Estimated by a model fitted to DFT

Crystal; Functional; Remark; Work of separation [J/m^2]
Pm-3m SrMg(111)/C2/c Ta6S(001) stack; ML-estimated r2SCAN+rVV10; -; 2.36
P-4m2 InGaAs2(001) [zincblende (100)]/F-43m ZnSe(110) stack; ML-estimated r2SCAN+rVV10; -; 0.48
Fd-3m MgCu2(110) on P63mc CdSe(11-20); ML-estimated r2SCAN+rVV10; this method failed a lab check: work of separation; 1.38
P6/mmm TiB2(0001) on P63/mmc ScAl3C3(0001); ML-estimated r2SCAN+rVV10; this method failed a lab check: work of separation; 2.23
Ibam V6Si5(010)/C2/m Hf2Te(100) stack; ML-estimated r2SCAN+rVV10; -; 2.44
P6_3/mmc Ti2AlC(0001)/F-43m GaAs(111)A stack; ML-estimated r2SCAN+rVV10; this method failed a lab check: work of separation; 3.06
Pm-3m BaNbO3(111)/Pm-3m ScRh3(111) stack; ML-estimated r2SCAN+rVV10; -; 4.5
Pm-3m TbMg(100)/Pnma TiSi(110) stack; ML-estimated r2SCAN+rVV10; -; 2.77
Fm-3m La(100)/Pm-3m LaSn3(100) stack; ML-estimated r2SCAN+rVV10; -; 2.3
Fm-3m HfB12(110)/R-3c LaAlO3(10-14) stack; ML-estimated r2SCAN+rVV10; this method failed a lab check: work of separation; 2.68
P4_2/mnm Ti2N(111)/R3m NiS(02-21) stack; ML-estimated r2SCAN+rVV10; -; 4.07
P6_3/mmc CuS(0001)/Pnma SrIn2O4(001) stack; ML-estimated r2SCAN+rVV10; this method failed a lab check: work of separation; 0.97
P-3m1 SrMg2Sb2(10-11)/P4_2/mmc PtS(110) stack; ML-estimated r2SCAN+rVV10; -; 1.4
R-3m RbSmS2(10-14) on Immm Sr2PdO3(001); ML-estimated r2SCAN+rVV10; -; 0.79
P6/mmm YB2(10-11)/C2/m AlNbO4(001) stack; ML-estimated r2SCAN+rVV10; this method failed a lab check: work of separation; 1.2
Cmc21 Cs2S3(010) on P-3m1 La2O2S(01-11); ML-estimated r2SCAN+rVV10; -; 0.35
P4/mmm MnPt(001) on C2/m Gd3BiO3(100); ML-estimated r2SCAN+rVV10; this method failed a lab check: work of separation; 2.29
Fm-3m InTe(111)/Pm-3m TiIr3(110) stack; ML-estimated r2SCAN+rVV10; -; 2.68
C2/m NbAs2(001) on Fm-3m Co2FeAl(110); ML-estimated r2SCAN+rVV10; -; 3.45
W(110) on TaSi2(10−11) (C40 structure); ML-estimated r2SCAN+rVV10; this method has passed no lab check, and failed one on pairs that react; 4.53
Fd-3m LaRu2(100) on I4/mcm Cr5B3(101); ML-estimated r2SCAN+rVV10; -; 4.76
Fm-3m TbAs(100)/P4_12_12 TeO2(101) stack; ML-estimated r2SCAN+rVV10; this method failed a lab check: work of separation; 1.23
P4/nmm NdOCl(001)/F-43m GaP(111)A stack; ML-estimated r2SCAN+rVV10; -; 0.31
P-6m2 LiPd(10-11) on Pm-3m Fe4N(110); ML-estimated r2SCAN+rVV10; -; 2.49
Fm-3m Al(111)/Im-3m Nb(110) stack; ML-estimated r2SCAN+rVV10; -; 3.57
Pm-3n Nb3Sn(110)/Cmcm ScSi(010) stack; ML-estimated r2SCAN+rVV10; -; 2.84
P21 HfZrO4(001) [ferroelectric hafnia (100)] on R-3c Fe2O3(10-11); ML-estimated r2SCAN+rVV10; -; 1.89
P63/mmc Ru(10-10) on C2/m NbSb2(20-1); ML-estimated r2SCAN+rVV10; -; 3.23
R-3m HgIn(10-14)/Cmcm V2B3(010) stack; ML-estimated r2SCAN+rVV10; -; 2.78
P6_3/mmc TiSe(10-10)/Pm-3n Nb3Au(100) stack; ML-estimated r2SCAN+rVV10; -; 2.33
I4/mmm HfH2(112) on P4/mmm CoPt(001); ML-estimated r2SCAN+rVV10; -; 3.56
I4/mmm ZrH2(112)/Fm-3m Al(110) stack; ML-estimated r2SCAN+rVV10; -; 2.01